Machine-learning estimates, not calculations

| crystal | functional | remark | result |
|---|---|---|---|
| film of Pd(111) on PrMg(111) | ML-estimated r2SCAN+rVV10 | - | work of separation per unit area 3.9 J/m2 |
| Pm-3m SrTl(100) on Fm-3m Pd(100) | ML-estimated r2SCAN+rVV10 | - | work of separation per unit area 3.3 J/m2 |
| film of Mo2B(001) on NbRh3(110) | ML-estimated r2SCAN+rVV10 | - | work of separation per unit area 5.3 J/m2 |
| film of Cu2SnTe3(010) on Al(110) | ML-estimated r2SCAN+rVV10 | - | work of separation per unit area 1 J/m2 |
| film of Hf2Ge(211) on MgAu(110) | ML-estimated r2SCAN+rVV10 | - | work of separation per unit area 2.5 J/m2 |
| Na(110) on top of Si-terminated caesium chloride-type RuSi(111) | ML-estimated r2SCAN+rVV10 | this method has passed no lab check, and failed one on pairs that react | interface separation energy 1.6 J/m2 |
| film of LaH2(110) on SiO2(100) (P41212) | ML-estimated r2SCAN+rVV10 | this method failed a lab check: work of separation | work of separation per unit area 2.6 J/m2 |
| I4/mcm KN3(112) on P63/mmc WSe2(0001) | ML-estimated r2SCAN+rVV10 | - | work of separation per unit area 0.3 J/m2 |
| film of TiSi2(010) (Cmcm) on Nb3Se4(11-20) | ML-estimated r2SCAN+rVV10 | - | work of separation per unit area 2 J/m2 |
| Pnma Nb2C(100) on P6/mmm AlB2(10-12) | ML-estimated r2SCAN+rVV10 | - | work of separation per unit area 3.7 J/m2 |
| film of PtTe(0001) on KBr(100) | ML-estimated r2SCAN+rVV10 | this method failed a lab check: work of separation | work of separation per unit area 0.3 J/m2 |
| film of V3B4(001) on SnNb2O6(001) | ML-estimated r2SCAN+rVV10 | this method failed a lab check: work of separation | work of separation per unit area 2.2 J/m2 |
| CuZn(110) on MoO2(010) (tugarinovite structure) | ML-estimated r2SCAN+rVV10 | this method has passed no lab check, and failed one on pairs that react | interface separation energy 0.9 J/m2 |
| Pm-3m ZrRu(110) on P63/mmc Na3As(10-10) | ML-estimated r2SCAN+rVV10 | this method failed a lab check: work of separation | work of separation per unit area 1.2 J/m2 |
| film of cubic SrZrO3(100) on Li3PO4(101) | ML-estimated r2SCAN+rVV10 | - | work of separation per unit area 1.3 J/m2 |
| film of MgAl2O4(100) on FeP2(101) | ML-estimated r2SCAN+rVV10 | - | work of separation per unit area 1.7 J/m2 |
| film of Hf2Ge(112) on RbHoSe2(10-14) | ML-estimated r2SCAN+rVV10 | this method failed a lab check: work of separation | work of separation per unit area 1.3 J/m2 |
| film of CdF2(111) on BP(111)B | ML-estimated r2SCAN+rVV10 | - | work of separation per unit area 0.9 J/m2 |
| film of InP(111)A on ZnTe(111)B | ML-estimated r2SCAN+rVV10 | - | work of separation per unit area 1.4 J/m2 |
| film of TmAu(110) on LaYO3(100) | ML-estimated r2SCAN+rVV10 | this method failed a lab check: work of separation | work of separation per unit area 1.8 J/m2 |
| P21/m NbSe3(001) on P42/mnm TaO2(110) | ML-estimated r2SCAN+rVV10 | - | work of separation per unit area 0.9 J/m2 |
| Pm-3m FeRh(110) on Fddd TiSi2(010) | ML-estimated r2SCAN+rVV10 | - | work of separation per unit area 3.3 J/m2 |
| film of Co2AlSi2(0001) on HfSi(001) | ML-estimated r2SCAN+rVV10 | - | work of separation per unit area 3.6 J/m2 |
| Pnma ZrGe(001) on I4/mcm Nb5Ge3(110) | ML-estimated r2SCAN+rVV10 | - | work of separation per unit area 3.1 J/m2 |
| film of Au(100) on Sr2Nb5O9(001) | ML-estimated r2SCAN+rVV10 | - | work of separation per unit area 1.7 J/m2 |
| film of BiOI(001) on AuBr(001) | ML-estimated r2SCAN+rVV10 | - | work of separation per unit area 0.3 J/m2 |
| film of Rh2P(100) on bcc W(110) | ML-estimated r2SCAN+rVV10 | - | work of separation per unit area 6 J/m2 |
| film of Mo3Ge(100) on CdCN2(11-20) | ML-estimated r2SCAN+rVV10 | this method failed a lab check: work of separation | work of separation per unit area 1.6 J/m2 |
| film of NdRhO3(001) on trigonal Si3N4(10-10) | ML-estimated r2SCAN+rVV10 | - | work of separation per unit area 4 J/m2 |
| film of YF3(010) on SrTe(100) | ML-estimated r2SCAN+rVV10 | - | work of separation per unit area 0.5 J/m2 |
| film of AlP(111)B on BaZnO2(10-10) | ML-estimated r2SCAN+rVV10 | - | work of separation per unit area 1.2 J/m2 |
| film of cubic La(100) on Ba2TiO4(001) | ML-estimated r2SCAN+rVV10 | this method failed a lab check: work of separation | work of separation per unit area 1.1 J/m2 |